Surrogate-model predictions

Crystal  System  Theory  Binding energy (positive if they attract) (B_Si(0) + O_i(0) → B_Si–O_i(0)) [eV]
α-quartz SiO2  first-neighbour pair formed by the B-on-Si substitution and interstitial O  estimated HSE06  1.99